Properties predicted by machine learning for real and hypothetical materials (not first-principles results)

ML-DFT-HSE06 predicts that S₂Te [P2₁2₁2] has a predicted bandgap energy of 1.96 eV.
ML-DFT-HSE06 predicts that AuDyO₈W₂ [P2/c] (remark: 4f levels left out) has a predicted bandgap energy of 2.85 eV.